bilayer PbAs2Te4
functional: ML-r²SCAN+rVV10
remark: this method failed a lab check
work of separation W_sep: 0.342 J m⁻²